ML estimates for possibly hypothetical materials.

According to ML-r2SCAN with HSE06's shift, amorphous Hf50Zr28Ti22 oxide (remark: a learned potential made the glass; this method failed a lab check) has a predicted Tauc gap of 4.36 eV.